# Surrogate-model predictions for possibly hypothetical materials (not simulated directly)

We ran ML-r2SCAN+rVV10 on monoclinic Rb3Li3Pb3W3Se5S11 in C2/m, #12 and found that its estimated lowest direct bandgap including spin-orbit interaction is 1.6 eV. We ran ML-r2SCAN+rVV10 on tetragonal Rb2ZrI4Cl2 in I4/mmm, #139 and found that its cohesive energy per atom is 3.5 eV/atom. We ran ML-r2SCAN+rVV10 on amorphous Sn12Ge22Te49S17 (remark: a learned potential made the glass) and found that its mean coordination is 3. When rhombohedral Na6CrMoO16 in R3, #146 is calculated with ML-HSE06, the net magnetic moment μ is 0.00 μB/atom.